Rough figures, taken from calculations and perturbed at random

Compound, Symmetry, Case, Functional, Remark, Result
HfZrO4, -, "mobile interstitial Ti with charge +4, ordered ferroelectric", approximate r2SCAN, "The lowest form's or the saddle's largest moves, in the smaller cell and then in HSE06, add up to over 0.8 Å, so HSE06's value is less sure", diffusion barrier (along [1 0 0]) 2.88 eV
wurtzite AlN, P63mc, Zn_Al-V_Al pair, approximate HSE06, Zn_Al–v_Al can rearrange into a lower defect; v_Al can rearrange into a lower defect, binding energy with the Fermi level at mid-gap -0.52 eV